Machine-learning estimates, not calculations

With ML-HSE06, we obtain for the Ta_Zr-Li_i pair in monoclinic ZrO2 (remark: shallow levels aren't counted) a transition level above valence band (+1/0) of 4.9 eV.

Calculations on I(C) diffusing via V(C) in charge state -1 in 3C-SiC with surrogate r2SCAN yield a migration energy of 4.67 eV.

Calculations on the nearest-neighbour pair of a single O vacancy and the Si_O substitutional defect in monoclinic HfO2 with surrogate HSE06 yield an equilibrium binding energy at mid-gap of 1.59 eV.

With ML-HSE06, we obtain for a Cu_i interstitial paired with an extra, interstitial Fe atom in θ-Al2O3 (remark: shallow levels aren't counted) a +3/+2 level, VBM-referenced of 1.7 eV.

With surrogate HSE06, we obtain for the nearest-neighbour pair of an empty O lattice site and Na occupying one In site in bixbyite In2O3 a stabilization energy of the pair in Na_In(-1) + v_O(+2) → Na_In–v_O(+1) of 1.51 eV.

Calculations on interstitial Li next to interstitial Ni in diamond with ML-estimated HSE06 (remark: shallow levels aren't counted) yield a thermodynamic charge transition level (+2/+1) from the valence band of 0.75 eV.

Calculations on a complex of the Be-on-Ga substitution and I on the N sublattice at nearest-neighbour separation in wurtzite GaN (P63mc) with ML-HSE06 yield a binding energy (positive if they attract) (Fermi level at mid-gap) of 2.22 eV.

With surrogate HSE06, we obtain for the Cl_O substitutional defect and Ga on the Sn sublattice on neighbouring sites in romarchite (SnO) a binding energy when E_F lies at the conduction band's bottom of 0.57 eV.

With ML-estimated HSE06, we obtain for an extra, interstitial K atom beside substitutional Al on the Ge sublattice in rutile GeO2 (P42/mnm) a binding energy for all-neutral constituents of 4.06 eV.

With ML-predicted HSE06, we obtain for Sb substituting for Sn adjacent to one Na atom in place of a host Sn atom in rutile SnO2 (P42/mnm) a binding energy (positive if they attract) (Fermi level at the valence band's top) of 0 eV.

Calculations on the Cu interstitial and the P-on-Ge substitution on neighbouring sites in Ge-I with surrogate HSE06 yield an energy lowering upon pairing, P_Ge(+1) + Cu_i(+1) + 2 e⁻ → P_Ge–Cu_i(0) of 0.12 eV.

Calculations on the Na interstitial and the N_i defect side by side in α-quartz SiO2 with surrogate HSE06 (remark: shallow levels aren't counted) yield a ε(+1/0) referenced to the valence band edge of 2.59 eV.

Calculations on a single As atom replacing Ga as a nearest neighbour of P on the Ga sublattice in zinc-blende GaAs with surrogate HSE06 (remark: shallow levels aren't counted) yield a ε(+2/+1) above the valence band maximum of 0.82 eV.

Calculations on the 0 state of Pd on interstitial sites in Ga2O3 (β-phase) with ML-predicted r2SCAN yield a hopping barrier for long-range diffusion of 0.34 eV.

With ML-estimated HSE06, we obtain for a complex of substitutional In on the Al site and C occupying one N site at nearest-neighbour separation in wurtzite AlN (P63mc) a E_B (neutral) of 0.36 eV.

With ML-estimated HSE06, we obtain for the 1NN complex of Sc at a site normally held by Si with Ti at a site normally held by Hf in hafnon, HfSiO4 a pair binding energy (Sc_Si(-1) + Ti_Hf(0) → Sc_Si–Ti_Hf(-1)) of 0.42 eV.